Properties predicted by machine learning for real and hypothetical materials (not calculations)

cubic ordered Mg₀.₇₅Hg₀.₂₅Te (P4̄3m, no. 215), Ta_Mg; ML-HSE06 (remark: further charges may be stable); (-1/0) CTL above the VBM 2.1 eV
β-In₀.₂₅Ga₁.₇₅O₃/β-AlGaO₃ heterojunction on a (001) β-Al₁.₅Ga₀.₅O₃ substrate; an ML model of a dielectric-dependent hybrid + spin-orbit coupling (remark: this method failed a lab check); conduction band offset of β-AlGaO₃ with respect to β-In₀.₂₅Ga₁.₇₅O₃ 1.3 eV
LaSiSbO5 (P-1); ML-r²SCAN+rVV10; predicted E_gap 3.9 eV
monoclinic Cs₄Na₂Sn₃Se₉(111) slab (P2₁/c, no. 14), from the bulk band edges; ML-HSE06; IP 5.0 eV
amorphous Co66Si34 oxide; ML-r²SCAN+rVV10 (remark: a learned potential made the glass); formation energy relative to the pure elements -2.2 eV atom⁻¹
trigonal MgHfN₂ (P3m1, no. 156); ML-r2SCAN; predicted E_gap 2.6 eV
InAs₀.₄₃₇₅P₀.₅₆₂₅/AlAs₀.₁₂₅Sb₀.₈₇₅ heterojunction on a (001) InP substrate; ML-HSE06 + spin-orbit coupling (remark: this method failed a lab check); valence band offset of InAs₀.₄₃₇₅P₀.₅₆₂₅ with respect to AlAs₀.₁₂₅Sb₀.₈₇₅ -0.5 eV
Ba12HfZr3Se20 (P1), (010) surface, from the bulk band edges; ML-r2SCAN; IP 4.2 eV
Nb2IrIn8Sb (P21/m); ML-r²SCAN+rVV10; E_form -0.1 eV atom⁻¹
filled skutterudite NpFe₄P₁₂(110) slab, from the bulk band edges; ML-HSE06; IP 5.2 eV
monoclinic PtC₂O₄·2H₂O(201̄) slab (C2/c, no. 15), from the bulk band edges; ML-r²SCAN+U+rVV10; IP 6.0 eV
trigonal Cu₂InGaO₄ (P3̄m1, no. 164), C_O; ML-r²SCAN with HSE06 band edges (remark: further charges may be stable); (0/+1) CTL above the VBM 0.4 eV
a-HfO₂–La₃Ti interface; ML-r2SCAN (remark: a learned potential made the glass); work per unit area to separate the interface without relaxation 3.3 J/m²
Pd with Au in solid solution (700 K); ML-r2SCAN; grain boundary segregation free energy -0.1 eV
amorphous Ca34Hf25Ti23Lu18 oxide; ML-r²SCAN with HSE06's shift (remark: a learned potential made the glass; this method failed a lab check); predicted Tauc gap energy ET 4.6 eV
Hg2WO5 (P1), interstitial Hg; ML-r²SCAN with HSE06 band edges (remark: further charges may be stable); (0/+1) CTL above the VBM 2.4 eV
Nb(110) coating on rutile-type SnO₂(110); ML-r²SCAN+rVV10 with HSE06 band edges; Ec − EF at the interface -0.5 eV
rhombohedral ZnAl₄As₄S (R3m, no. 160), 300 K; ML-r2SCAN; lattice thermal conductivity κ_pure of isotopically pure material 23 W/mK
a-HfO₂-BaO-SiO₂ (molar ratio 57:28:15); ML-r²SCAN+rVV10 (remark: a learned potential made the glass); Young's modulus (Y) 83 GPa
orthorhombic Mg₂GeS₄ (Pnma, no. 62), N_S; an ML model of the study of a defect (r²SCAN, against HSE06's band edges) (remark: further charges may be stable); formation energy of the defect with the Fermi level at mid-gap, under growth conditions that favour it 2.4 eV
amorphous Al0.7Y0.3O1.5 on 4H-SiC; ML-r²SCAN with hybrid band edges (remark: a learned potential made the glass; this method failed a lab check); electron barrier height 0.8 eV
cubic Rb₃Ga₆Ge₇As₄ (F4̄3m, no. 216); ML-r²SCAN+rVV10; E_form -0.2 eV atom⁻¹
monoclinic Cu₂Al₂Te₃S (C2, no. 5), N_S; ML-HSE06 (remark: further charges may be stable); (-1/0) CTL above the VBM 0.1 eV
monoclinic Nb₆CoRu₅ (C2/m, no. 12); ML-r2SCAN; ρ(300 K) 76 μΩ cm